Estimated by a model fitted to DFT

{"compound": "4H-SiC", "system": "Cl_C-Sc_Si complex", "method": "estimated HSE06", "remark": "shallow levels aren't counted", "E(+2/+1) − E_VBM [eV]": 2.3}
{"compound": "θ-Al2O3", "space_group": "C2/m", "system": "complex of a Ta_Al substitution and an extra, interstitial Li atom", "method": "ML-estimated HSE06", "remark": "shallow levels aren't counted", "+1/0 thermodynamic level (from VBM) [eV]": 5.57}